Predictions of a model fitted to DFT for known or invented materials:

When GaAs0.875Sb0.125/GaAs0.625P0.375 on GaAs(001) is calculated with ML-HSE06+SOC (remark: this method failed a lab check), the valence-band offset (GaAs₀.₈₇₅Sb₀.₁₂₅ minus GaAs₀.₆₂₅P₀.₃₇₅) is 0.32 eV.
When a-CaZrO₃ deposited on ML WSe₂ is calculated with ML-r²SCAN with hybrid band edges (remark: a learned potential made the glass; this method failed a lab check), the electron barrier height is 2.53 eV.